Estimates, from a fitted model

Columns: ML-estimated average volume per atom [Å³ per atom]; ML-estimated Debye temperature [K]
RbP2Rh2 20.8 270
Rb4H4Se2S5O23 (space group C2) 14.67 240
In3Yb5 31.0 170
Ba2Dy5Bi2ClO12 16.52 300
Sr2ZnH6O6 10.12 390
La3Ge3I2 29.8 210
Os3C12Br2O12 18.23 210
Ba2Sr(BO3)2 14.70 300
Rb2ZnSi4O10 15.14 410
Ag2FeSe4Si 23.5 190
H9C6IBr2Se2 (space group P-1) 14.84 170
BiC6O6 15.57 220
KGe2Sc5O12 12.69 570
NaAlSi3S8 (space group P-1) 22.8 290
Rb0.1K0.9BiAs2Cl2O8 17.35 240
Ba4P2O 31.1 210
Cs2ZnGeO4 18.91 260
Co2HgGe8P8 18.40 380
MgTi2Ag2F14 13.42 300
Bi3IO4 19.88 190
BiBrCO3 (space group P-62c) 16.24 230
SrS3O8 15.95 230
GdSc4Cu3O12 10.81 520
CeMg2 28.0 240
SrCuSe2 23.4 220
LiB6H30In6BrN12 11.79 260
Ti1.9Zr0.1CS 12.68 740
CeFe2Si2 16.06 400
Ba4La2Br2N2O9 19.43 250
SrCs2Nb2O7 (space group Cmcm) 16.58 330
HfMnTl6O3F6 (space group C2/c) 18.64 180
H8Pt7BrNO3 11.65 220